Estimated by a model fitted to DFT

ML-estimated r2SCAN+rVV10 predicts that La(111) bonded to TiB(210) (remark: this method has passed no lab check, and failed one on pairs that react) has an ideal work of separation of 2.75 J m⁻².
ML-estimated r2SCAN+rVV10 predicts that Tl(0001) on KCl(110) (rock salt structure) (remark: this method failed a lab check: a work of adhesion's change between two substrates) has an ideal work of separation of 0.33 J m⁻².
ML-estimated r2SCAN+rVV10 gives cubic Ta(110) on top of cubic CoSi$_2$(110) an ideal work of separation of 4.73 J m⁻².
ML-estimated r2SCAN+rVV10 predicts that rhombohedral NdAlO$_3$(0001) on top of cubic Ge(111) has an ideal work of separation of 1.02 J m⁻².
ML-estimated r2SCAN+rVV10 gives tetragonal Cu$_2$HgSiTe$_4$(110) on top of cubic AlSb(110) an ideal work of separation of 0.73 J m⁻².
ML-estimated r2SCAN+rVV10 predicts that Rh(001) bonded to TaSi$_2$(0001) (remark: this method has passed no lab check, and failed one on pairs that react) has an ideal work of separation of 5.5 J m⁻².
ML-estimated r2SCAN+rVV10 predicts that cubic ThP(100) on top of tetragonal Fe$_2$B(001) has an ideal work of separation of 2.91 J m⁻².
ML-estimated r2SCAN+rVV10 predicts that orthorhombic NbB(001) on top of hexagonal V$_2$AlC(0001) has an ideal work of separation of 4.66 J m⁻².
ML-estimated r2SCAN+rVV10 predicts that tetragonal Zr$_5$Te$_4$(100) on top of cubic PtSn$_2$(111) has an ideal work of separation of 0.62 J m⁻².
ML-estimated r2SCAN+rVV10 gives cubic ZrB$_{12}$(111) on top of orthorhombic MoO$_3$(100) (remark: this method failed a lab check: work of separation) an ideal work of separation of 1.73 J m⁻².
ML-estimated r2SCAN+rVV10 gives Sr(111) bonded to B-terminated MgB$_2$(0001) (remark: this method has passed no lab check, and failed one on pairs that react) an ideal work of separation of 3.09 J m⁻².
ML-estimated r2SCAN+rVV10 predicts that orthorhombic NdGaO$_3$(001) on top of tetragonal BaSrTi$_2$O$_6$(100) [perovskite (110)] has an ideal work of separation of 2.93 J m⁻².